Predictions of a model fitted to DFT for real and hypothetical materials.

With ML-HSE06 with spin-orbit coupling where it matters, averaged at 300 K, over all directions, we obtain for NaAgZrS3 in P2_1/m a direction-averaged hole mass from HSE06 of 0.91 mₑ.